ML-r²SCAN+rVV10 with HSE06 band edges gives a missing Si atom in SiSb in C2/m (remark: further charges may be stable) an acceptor level (0/-1) above E_v of 0.45 eV.
ML-r²SCAN with HSE06 band edges predicts that substitutional Cr on the Ga site in indium gallium phosphide (In3GaP4) in P-43m (remark: further charges may be stable) has a donor level (+1/0) above E_v of 0.38 eV.